Estimates for ideal, clean interfaces

Pm-3m MgPd(100) on Fm-3m Pt(111) by surrogate r²SCAN+rVV10 => work of separation 3.72 J/m²
Cu3Al(001)/BaSrTi2O6(110) [perovskite (100)] interface by surrogate r²SCAN+rVV10 (remark: this method failed a lab check: work of separation) => work of separation 1.34 J/m²
AlB2(0001)/Tb(10-10) interface by surrogate r²SCAN+rVV10 => work of separation 3.92 J/m²
trigonal SiO2(01-11)/RuSi(100) interface by surrogate r²SCAN+rVV10 => work of separation 1.71 J/m²
Hf(10-10)/Ni2B(101) interface by surrogate r²SCAN+rVV10 => work of separation 5.06 J/m²
Ir(110)/LiGa(100) interface by surrogate r²SCAN+rVV10 => work of separation 3.93 J/m²
AlN(10-10)/MnPS3(001) interface by surrogate r²SCAN+rVV10 => work of separation 0.61 J/m²
Cmcm SrSn(010) on Pmc21 AlGaN2(100) [wurtzite (11-20)] by surrogate r²SCAN+rVV10 (remark: this method failed a lab check: work of separation) => work of separation 0.9 J/m²
Pt2Ge3(100)/Rb2PbCl6(111) interface by surrogate r²SCAN+rVV10 (remark: this method failed a lab check: work of separation) => work of separation 1.68 J/m²
P63/mmc Ti(0001) on Fm-3m Ac(111) by surrogate r²SCAN+rVV10 => work of separation 2.59 J/m²
PtCoO2(0001)/RbSmSe2(0001) interface by surrogate r²SCAN+rVV10 (remark: this method failed a lab check: work of separation) => work of separation 1.13 J/m²
P63/mmc Dy(10-11) on I4/mcm CoSn2(101) by surrogate r²SCAN+rVV10 => work of separation 2.44 J/m²